Within ML-r²SCAN+rVV10, Tl2BaTe2 (P-3m1) is found to have a predicted direct gap Eg^dir of 1.7 eV.
Within ML-r²SCAN+U+rVV10, SiON (Pmmn) is found to have a predicted direct gap Eg^dir of 4.8 eV.
Within ML-HSE, TiTeMo4O16 (P23) is found to have a predicted direct gap Eg^dir of 3.7 eV.
Ba4TlCu3P2O15 (P1) was studied in ML-HSE, where its predicted direct gap Eg^dir equals 2.2 eV.
Within ML-HSE, NaUO2(BO3) (P21/c) is found to have a predicted direct gap Eg^dir of 4.0 eV.
Na2La4N5H (Pnma) was studied in ML-GGA-PBEsol, where its predicted direct gap Eg^dir equals 0.9 eV.
Within ML-HSE, MoSnO4 (C2/c) is found to have a predicted direct gap Eg^dir of 2.1 eV.
Ca3Lu4O9 (Cm) was studied in ML-HSE, where its predicted direct gap Eg^dir equals 5.1 eV.
K3AcNp2Te6 (C2/m) was studied in ML-r²SCAN+rVV10, where its predicted direct gap Eg^dir equals 1.3 eV.
Within ML-HSE, ScCuSe2 (C2/m) is found to have a predicted direct gap Eg^dir of 1.7 eV.
PbS2 (Fd-3m) was studied in ML-GW (G₀W₀@r²SCAN), where its predicted direct gap Eg^dir equals 1.2 eV.
SnTeO4F2 (Pbcn) was studied in ML-HSE, where its predicted direct gap Eg^dir equals 3.5 eV.
LiPaBr6 (C2) was studied in ML-HSE, where its predicted direct gap Eg^dir equals 3.4 eV.
Cs4HfAl2As2S10 (Pc) was studied in ML-HSE, where its predicted direct gap Eg^dir equals 3.2 eV.
Within ML-r²SCAN+rVV10, BiGaTiS5 (Pnma) is found to have a predicted direct gap Eg^dir of 0.8 eV.
RbInBr2 (P4/mmm) was studied in ML-HSE, where its predicted direct gap Eg^dir equals 2.2 eV.
Within ML-r²SCAN, FrYCu2OI4 (P2/m) is found to have a predicted direct gap Eg^dir of 2.1 eV.
Bi3P3N8 (P-4) was studied in ML-HSE, where its predicted direct gap Eg^dir equals 2.9 eV.
(NO)(BF4) (Ama2) was studied in ML-r²SCAN, where its predicted direct gap Eg^dir equals 3.4 eV.
Within ML-HSE, Cs2VTeS2 (C2/m) is found to have a predicted direct gap Eg^dir of 2.1 eV.
Within ML-r²SCAN+U, Ti2Zn4Cu3SnO13 (Pm) is found to have a predicted direct gap Eg^dir of 1.7 eV.
Rb8O3Br2 (C2/m) was studied in ML-HSE, where its predicted direct gap Eg^dir equals 1.8 eV.
BiGa(PO4)2 (P-3m1) was studied in ML-r²SCAN+U, where its predicted direct gap Eg^dir equals 4.3 eV.
Within ML-GW (G₀W₀@r²SCAN), BaCuLaS3 (Cmcm) is found to have a predicted direct gap Eg^dir of 2.6 eV.